Compound & Theory & Barrier height Φ$_{Bn}$ [eV] \\
\hline
Au(111) on top of scheelite-structured CaMoO$_{4}$(001) & ML-r²SCAN+rVV10 with HSE06 band edges & 1.2 \\
Bi(0001) on top of Ti-terminated orthorhombic perovskite-structured CaTiO$_{3}$(010) & ML-r²SCAN+rVV10 with HSE06 band edges & 0.8 \\